Values estimated by a neural network for possibly hypothetical materials (not first-principles results):

Calculations on tetragonal AlCrDyO₆ (space group P4₂nm, No. 102) (300 K) with ML-r²SCAN+U yield an isotope-pure lattice thermal conductivity (LTC) of 4 W m⁻¹ K⁻¹.
Calculations on Fe₅₈Ta₂₁Cu₁₃Mn₈ metallic glass with ML-r²SCAN (remark: a learned potential made the glass) yield a ρ of 10.4 g/cm3.
Calculations on IrCo in contact with amorphous ZrO₂ with ML-r²SCAN (remark: a learned potential made the glass) yield an unrelaxed Wad of 2.2 J/m2.
With ML-r²SCAN, we obtain for tetragonal InPO₃ (space group I4₁22, No. 98) a Tr(κL)/3 of the isotopically pure material at 300 K (BTE, r2SCAN functional) of 1.5 W m⁻¹ K⁻¹.
With ML-r²SCAN on a learned potential's paths, we obtain for diffusion of interstitial K in rhombohedral K₄ZnAs₂ (space group R3̄m, No. 166) (ion charge: 2, path: the easiest) an activation barrier for hopping of 0.3 eV.
With ML-r²SCAN+U, we obtain for monoclinic CuNiGe₂O₆ (space group C2/c, No. 15) a valence-band hole effective mass of 8 m0.
Calculations on orthorhombic CaCu₂O₃ (space group Cmc2₁, No. 36) with ML-r²SCAN yield a Tr(κL)/3 of the isotopically pure material at 300 K (BTE, r2SCAN functional) of 6 W m⁻¹ K⁻¹.
Calculations on face-centered cubic Al (110) grown on trigonal SrZn₂P₂ (0001), fit 2 with ML-r²SCAN+rVV10 (remark: this method failed a lab check) yield a work per unit area to separate the interface into two free surfaces of 1.1 J/m2.